{"compound": "BaZr(AlO3)2", "space_group": "R-3", "method": "ML-r²SCAN", "r2SCAN electronic dielectric constant": 3.20}